CaY2SiSe3S3 (P2/m, No. 10), T = 300 K / ML-r²SCAN / median MFP of heat-carrying phonons: 20.9 nm
Mg2PN3 (Cmc21, No. 36), T = 300 K / ML-r²SCAN / median MFP of heat-carrying phonons: 104 nm
CoHfF6 (R-3), at 300 K / ML-r2SCAN+U / median MFP of heat-carrying phonons: 9.6 nm
Ba2Fe2OTe2F2 (I4/mmm, No. 139), T = 300 K / ML-r²SCAN / median MFP of heat-carrying phonons: 13.0 nm
SrPdS2 (I41/amd, No. 141), T = 300 K / ML-r2SCAN+rVV10 / median MFP of heat-carrying phonons: 18.8 nm
Rb2PdSe2 (Immm, No. 71), T = 300 K / ML-r2SCAN+rVV10 / median MFP of heat-carrying phonons: 16.6 nm
Cu2MnGeS4 (I-42m), at 300 K / ML-r²SCAN / median MFP of heat-carrying phonons: 129 nm
CaPtF6 (R-3), at 300 K / ML-r²SCAN / median MFP of heat-carrying phonons: 8.1 nm
Fe2CdGeSeS3 (Cm, No. 8), T = 300 K / ML-r²SCAN / median MFP of heat-carrying phonons: 78 nm
K3YAs2O6 (P-3m1, No. 164), T = 300 K / ML-r²SCAN / median MFP of heat-carrying phonons: 7.0 nm
Bi4Ru2Se11 (P-1, No. 2), T = 300 K / ML-r²SCAN / median MFP of heat-carrying phonons: 18.3 nm
AlGa3N4 (Cm), at 300 K / ML-r²SCAN / median MFP of heat-carrying phonons: 548 nm